Estimated by a model fitted to DFT

[surrogate HSE06] monoclinic hafnium oxide, (In_{Hf} + Ni_{Hf}) complex (remark: shallow levels aren't counted): transition level above valence band (-1/-2) = 1.8 eV
[ML-HSE06] silicon-I, (Lu_{Si} + Liᵢ) complex (remark: shallow levels aren't counted): transition level above valence band (+1/0) = 0.16 eV
[surrogate HSE06] diamond (carbon), (Bi_{C} + V_{C}) complex (remark: shallow levels aren't counted): transition level above valence band (-2/-3) = 5.28 eV